Output of a DFT surrogate for known or invented materials

We ran an ML model of the study of adsorption in HSE06+D4 (starting from r²SCAN+rVV10's structures) on a (100)-oriented surface of yttrium phosphide (Fm-3m) and found that its adsorption energy of HCOO by HSE06+D4 is -1.4 eV.

We ran ML-RPBE on a (001)-oriented surface of potassium barium copper oxide (K8Ba7Cu8O15) (Pm) and found that its adsorption energy of N by RPBE is 1.8 eV.

When a (110)-oriented surface of intermetallic ScTaRu2 (Fm-3m) is calculated with an ML model of the study of adsorption in HSE06 (starting from r²SCAN's structures), the adsorption energy of OH by HSE06 is -1.8 eV.

When a (101)-oriented surface of palladium copper antimonide (Pd3CuSb) (P21/m) is calculated with ML-RPBE, the adsorption energy of H by RPBE is -0.2 eV.

When a (301)-oriented surface of intermetallic MnAu6Zn2 (P42/mnm) is calculated with ML-RPBE, the adsorption energy of N by RPBE is 1.6 eV.

When a (100)-oriented surface of hafnium nickel carbide (Hf2NiC) (Cmcm) is calculated with ML-RPBE, the adsorption energy of C by RPBE is 1.4 eV.

When a (131)-oriented surface of titanium nitride (Ti6N5) (C2/m) is calculated with ML-RPBE, the adsorption energy of O by RPBE is -2.1 eV.

We ran an ML model of the study of adsorption in HSE06+D4 (starting from r²SCAN's structures) on the (110) surface of CuAlTe2 (I-42d) and found that its adsorption energy of CO by HSE06+D4 is -0.7 eV.

We ran ML-DFT-r2SCAN on a (010)-oriented surface of iron carbide (Fe4C3) (C2/m) and found that its adsorption energy of O by r2SCAN is -0.4 eV.

We ran ML-RPBE on a (100)-oriented surface of barium vanadium bromide (BaV2Br4) (Fd-3m) and found that its adsorption energy of Cl by RPBE is -1.2 eV.

When a (101)-oriented surface of thallium silver nitride (Tl2AgN) (Pm) is calculated with an ML model of the study of adsorption in HSE06 (starting from r²SCAN's structures), the adsorption energy of O by HSE06 is 1.7 eV.

We ran ML-RPBE on a (001)-oriented surface of Ag2SbN3 (Pnma) and found that its adsorption energy of H by RPBE is -0.2 eV.